formula	symmetry	case	functional	remark	(+1/0) thermodynamic transition level above the valence band edge [eV]
tetragonal Ca4Sb2O	I4/mmm	point defect Te_Sb	ML-r2SCAN+rVV10 with HSE06 band edges	further charges may be stable	1.6
AgBi2Se3Cl	P21/m	F on Se's site	ML-HSE	further charges may be stable	1.1
monoclinic Sr2CaCrO6	P21/c	point defect V_O	ML-r2SCAN with HSE06 band edges	further charges may be stable	2.1
tetragonal Zn2GeSiP4	I-4	point defect Pd_Ge	ML-r2SCAN with HSE06 band edges	further charges may be stable	0.4